Machine-learning estimates, not calculations

1. HfSi2(010) [Cmcm]/RbLaSe2(11-20) [R-3m] interface: ML-r2SCAN+rVV10 (remark: this method failed a lab check: work of separation) work of separation W_sep 1.06 J/m2
2. Sc(0001) on Nb2O5(111) (B-type pentoxide structure): ML-r2SCAN+rVV10 (remark: this method failed a lab check: a work of adhesion's change between two substrates) work of separation W_sep 3.64 J/m2
3. Cmcm CsCuO(110) on R-3c TeO3(10-11): ML-r2SCAN+rVV10 work of separation W_sep 0.98 J/m2
4. YPd3(111) [Pm-3m]/HfTe2(0001) [P-3m1] interface: ML-r2SCAN+rVV10 work of separation W_sep 1.33 J/m2
5. Pm-3m TbZn(100) on P42/mnm TaO2(100): ML-r2SCAN+rVV10 work of separation W_sep 2.65 J/m2
6. PtGe2(010) [Pnnm]/NdTe(100) [Fm-3m] interface: ML-r2SCAN+rVV10 work of separation W_sep 1.38 J/m2
7. Au(111) on CaO(110) (rock salt structure): ML-r2SCAN+rVV10 (remark: this method failed a lab check: a work of adhesion's change between two substrates) work of separation W_sep 1.12 J/m2
8. RbLaSe2(0001) [R-3m]/BaSi2O5(100) [Pnma] interface: ML-r2SCAN+rVV10 work of separation W_sep 0.85 J/m2